These calculated values have been blurred a little, so none is exact

2H-molybdenum disulphide [P6₃/mmc], complex of oxygen incorporated on the sulfur sublattice and titanium incorporated on the molybdenum sublattice / approximate HSE / (1-/2-) thermodynamic transition level above the valence band edge 1.12 eV